# Properties predicted by machine learning for materials that may not exist (not first-principles results)

* Cs₉KSn₃Ge₃O₁₇ (P1̄, No. 2): ML-r²SCAN strongest infrared line's intensity 1728 km/mol
* Zn₃MoW₂O₁₂ (C2/m, No. 12): ML-r²SCAN volume 11.6 Å³ per atom
* Be₂Si₂SbAs₃ (P6₃mc, No. 186): ML-r²SCAN largest thickness coupling k2 0.21 %
* Tl₂CuMgF₆ (P2₁/c, No. 14): ML-r²SCAN distance to the next conduction band of its spin 0.00 eV
* Hf₂CoMg (Fm3̄m, No. 225): ML-r²SCAN wavelength (dip in reflectance) 536 nm
* CuPd₂Pt₉ (P4/mmm, No. 123): ML-r²SCAN cohesive energy 5.34 eV/atom
* PbMnTe₃O₁₂ (P2, No. 3): ML-r²SCAN largest atomic moment 2.56 μB
* TeRuP₂ (I4/mmm, No. 139): ML-r²SCAN volume 19.1 Å³ per atom